Surrogate-model predictions

Compound & Space group & System & Theory & Charge-neutral pair binding energy [eV] \\
\hline
monoclinic HfO2 & P21/c & As_O-N_i pair & estimated HSE06 & 1.86 \\